Surrogate-model predictions for real and hypothetical materials (not simulated directly)

Formula, Method, Remark, Hole barrier from the first layer into the second [eV]
In0.875Al0.125P/In0.5Ga0.5As on GaSb(001), ML-HSE06 + SOC, this method failed a lab check, -0.41
junction between Cd0.4375Mg0.5625S0.5Se0.5 and AlAsP (18.75% P) (substrate: Ge(110)), ML-HSE06 + SOC, this method failed a lab check, -1.09
junction between GaAsSb (62.5% Sb) and In0.5Al0.5As0.125P0.875 (substrate: GaAs(001)), ML-HSE06 + SOC, this method failed a lab check, 1.45
junction between Zn0.25Mg0.75S0.8125Se0.1875 and Ge (substrate: Si0.75Ge0.25(001)), ML-HSE06 + SOC, this method failed a lab check, -2.45
junction between In0.5Al0.3125Ga0.1875As and InGaAs (50% In) (substrate: InP(110)), ML-HSE06 + SOC, this method failed a lab check, -0.17
junction between GeSn (9.375% Sn) and SiGe (15.625% Ge) (substrate: Si0.5Ge0.5(001)), ML-HSE06 + SOC, this method failed a lab check, 0.92
junction between InAsP (37.5% P) and In0.1875Al0.6875Ga0.125As0.125Sb0.875 (substrate: InP(001)), ML-HSE06 + SOC, this method failed a lab check, -0.62
InAs0.5P0.3125Sb0.1875/In0.625Al0.375As0.625P0.375 on InAs(001), ML-HSE06 + SOC, this method failed a lab check, 0.25
junction between Al0.5Ga0.5As0.9375P0.0625 and InGaP (93.75% In) (substrate: GaAs(110)), ML-HSE06 + SOC, this method failed a lab check, -0.05
Hg0.3125Mg0.6875S/AlP on GaAs(110), ML-HSE06 + SOC, this method failed a lab check, -0.90
junction between AlAsSb (62.5% Sb) and Cd0.1875Mg0.8125Se0.75Te0.25 (substrate: InP(110)), ML-HSE06 + SOC, this method failed a lab check, 1.38
junction between GaAsP (18.75% P) and In0.875Ga0.125As0.6875P0.3125 (substrate: In0.375Al0.625As(001)), ML-HSE06 + SOC, this method failed a lab check, 0.08
junction between SiGe (68.75% Ge) and HgZnS (12.5% Hg) (substrate: Si0.75Ge0.25(001)), ML-HSE06 + SOC, this method failed a lab check, 1.67
junction between ZnTe and In0.25Al0.4375Ga0.3125As0.0625Sb0.9375 (substrate: Zn0.5625Cd0.4375Te(110)), ML-HSE06 + SOC, this method failed a lab check, -0.55
junction between Al0.5Ga0.5As0.25P0.75 and GaAs (substrate: AlAs0.1875P0.8125(001)), ML-HSE06 + SOC, this method failed a lab check, -0.79
ZnTe/AlAs0.5Sb0.5 on InP(001), ML-HSE06 + SOC, this method failed a lab check, 0.07
junction between GaAsSb (87.5% Sb) and InAsP (18.75% P) (substrate: InP(001)), ML-HSE06 + SOC, this method failed a lab check, 0.69
junction between AlGaAs (62.5% Al) and In0.0625Al0.25Ga0.6875P (substrate: InP(001)), ML-HSE06 + SOC, this method failed a lab check, 0.02
junction between AlAs and AlGaAs (43.75% Al) (substrate: Zn0.5Cd0.5Te(001)), ML-HSE06 + SOC, this method failed a lab check, -0.28
junction between AlGaSb (50% Al) and In0.75Ga0.25As0.375P0.625 (substrate: GaSb(001)), ML-HSE06 + SOC, this method failed a lab check, 0.40
junction between AlAsP (18.75% P) and GaP (substrate: InP(001)), ML-HSE06 + SOC, this method failed a lab check, -0.38
junction between In0.25Al0.125Ga0.625As and GaAsP (87.5% P) (substrate: GaSb(001)), ML-HSE06 + SOC, this method failed a lab check, 0.00
junction between GeSn (6.25% Sn) and SiGe (31.25% Ge) (substrate: GaAs(001)), ML-HSE06 + SOC, this method failed a lab check, 0.59
junction between InAlAs (93.75% In) and GaAsSb (81.25% Sb) (substrate: GaSb(001)), ML-HSE06 + SOC, this method failed a lab check, -0.54
Cd0.9375Mg0.0625S/In0.5Al0.125Ga0.375As0.8125P0.1875 on Ge(001), ML-HSE06 + SOC, this method failed a lab check, -1.40
junction between SiGe (71.875% Ge) and SiGe (65.625% Ge) (substrate: GaAs(110)), ML-HSE06 + SOC, this method failed a lab check, 0.04
junction between InAlSb (18.75% In) and In0.25Al0.5Ga0.25Sb (substrate: In0.875Al0.125As(001)), ML-HSE06 + SOC, this method failed a lab check, -0.16
junction between Hg0.25Zn0.75S0.6875Se0.1875Te0.125 and GeSn (9.375% Sn) (substrate: Si0.15625Ge0.84375(001)), ML-HSE06 + SOC, this method failed a lab check, -1.42
In0.6875Ga0.3125P/ZnSe0.8125Te0.1875 on InP(001), ML-HSE06 + SOC, this method failed a lab check, 0.15
junction between ZnSeTe (12.5% Te) and Al0.0625Ga0.9375As0.8125P0.1875 (substrate: In0.5Al0.5As(001)), ML-HSE06 + SOC, this method failed a lab check, -0.67
junction between SiGe (81.25% Ge) and ZnSe (substrate: InP(110)), ML-HSE06 + SOC, this method failed a lab check, 1.40
junction between GaAsP (12.5% P) and AlPSb (18.75% Sb) (substrate: GaAs(001)), ML-HSE06 + SOC, this method failed a lab check, 0.42